Neural-network predictions for possibly hypothetical materials

[ML-r²SCAN] platinum tin selenide (PtSnSe) (P213), (201) face: estimated band gap energy at the crystal face = 0.14 eV
[ML-r²SCAN] zirconium tungsten oxide (ZrW2O8) (P213), (100) face: estimated band gap energy at the crystal face = 3.38 eV
[ML-r2SCAN+rVV10] LiGe3N4 (010) surface (Pca21): estimated band gap energy at the crystal face = 2.29 eV
[ML-r²SCAN] barium calcium silicide (BaCaSi) (Pnma), (101) face: estimated band gap energy at the crystal face = 0.36 eV
[ML-r2SCAN+rVV10] barium strontium gallium arsenide (Ba9Sr6Ga10As20) (F222), (315) face: estimated band gap energy at the crystal face = 0.77 eV
[ML-r2SCAN+U] calcium cobalt oxide (Ca2CoO4) (Fddd), (001) face: estimated band gap energy at the crystal face = 1.17 eV
[ML-r²SCAN] actinium manganese gallium sulfide (Ac3MnGaS7) (P63), (10-10) face: estimated band gap energy at the crystal face = 2.03 eV
[ML-r2SCAN+rVV10] TiP2O6Cl2 (0001) surface (P-3m1): estimated band gap energy at the crystal face = 2.40 eV